Machine-learning estimates, not calculations

crystal, space group, system, theory, result
bixbyite Sc2O3, -, interstitial Ca in the +2 charge state, ML-estimated HSE06, migration barrier 1.69 eV
CdTe, F-43m, "Ta_Cd + V_Cd complex [-2], zinc-blende", surrogate HSE06, migration energy 1.49 eV
La2O3, P-3m1, "Br migration by the vacancy mechanism, hexagonal, on O's site, paired with a vacancy of O, charge +1", surrogate HSE06, migration barrier 2.7 eV
Cu2O, -, "Mo interstitial in the +2 charge state, cuprite", ML-r2SCAN, rate-limiting migration barrier 0.83 eV
GaP, -, "Cd_i(0), zinc-blende", estimated HSE06, migration enthalpy 0.85 eV
GaAs, F-43m, "Na_Ga–V_Ga complex, q = -5, zinc-blende", ML-predicted r2SCAN, hopping barrier for long-range diffusion 2.13 eV
HfO2, Pca21, "C migration by the vacancy mechanism, polar orthorhombic, on Hf's site, paired with a vacancy of Hf, charge -4", estimated r2SCAN, migration barrier 2.05 eV
GaN, P63mc, "migration of interstitial P, wurtzite, charge +1", ML-HSE06, migration barrier 1.39 eV